Machine-learning estimates, not calculations

When the AgMg(110)/La-terminated La2SiO5(010) interface is calculated with ML-predicted r2SCAN+rVV10 (remark: this method failed a lab check: a work of adhesion's change between two substrates), the ideal work of separation is 0.9 J/m^2.
We ran ML-predicted r2SCAN+rVV10 on Fdd2 Ba3P4(110) on R3m BaTiO3(11-20) and found that its ideal work of separation is 1 J/m^2.